KTmP4O12 (space group C2/c) by ML-r2SCAN and HSE06 -> birefringence 0.020
orthorhombic Mg₃Zn₂PtScY₂ (space group Amm2) by ML-r²SCAN -> lowest plasmon 12.5 eV
monoclinic Ru₄IrCo₂Mg₃Th (space group Pm) by ML-r²SCAN -> unscreened plasma energy of free electrons 2.99 eV
tetragonal CuAcSbO (space group P4/nmm) by ML-r²SCAN -> reflectance (650 nm) 17.1 %
orthorhombic Ni₅N₂ (space group Cmmm) by ML-r²SCAN -> isochoric specific heat at 298 K 0.445 J/(g K)
monoclinic BiSrBS₄ (space group C2/m) by ML-r2SCAN shifted to the HSE06 gap+SOC -> direct absorption at 589 nm 0.0 per μm
SrSnIrO6 (space group P-31c) by ML-r2SCAN shifted to the HSE06 gap -> refractive index at 589 nm (across c) 3.16
ZnIn5N6 (space group P31m) by ML-r2SCAN+rVV10 -> hydrostatic bulk modulus 137 GPa